Machine-learning estimates, not calculations

formula & theory & remark & ideal work of separation (W_sep) [J/m2] \\
\hline
Ni(111) on B-ended Ta2B(001) (CuAl2 structure) & surrogate r2SCAN+rVV10 & this method has passed no lab check, and failed one on pairs that react & 4.76 \\